Task: estimate the ML-r2SCAN meta-GGA result for La2Y2CO8 in C2.
Answer: effective mass (holes) 3.4 m0

Q: What does ML-r2SCAN meta-GGA give for Ra<sub>3</sub>Ge<sub>2</sub>B<sub>6</sub>O<sub>16</sub> in P-1?
A: The effective mass (holes) is 9.0 m0.

Q: What does ML-r2SCAN+rVV10 give for GeAsN in P21?
A: The effective mass (holes) is 0.58 m0.

Task: estimate the ML-r2SCAN+U result for CuZn<sub>3</sub>MgO<sub>8</sub> in I-4.
Answer: effective mass (holes) 4.3 m0

Task: estimate the ML-r2SCAN+rVV10 result for SnCl<sub>4</sub> in P2<sub>1</sub>/c.
Answer: effective mass (holes) 7.1 m0

Task: estimate the ML-r2SCAN+rVV10 result for CaCl<sub>2</sub>·6H<sub>2</sub>O in P321.
Answer: effective mass (holes) 3.3 m0

Q: What does ML-r2SCAN meta-GGA give for Bi<sub>25</sub>BO<sub>40</sub> in P23?
A: The effective mass (holes) is 7.5 m0.

Task: estimate the ML-r2SCAN+U result for GeCoO3 in Immm.
Answer: effective mass (holes) 7.7 m0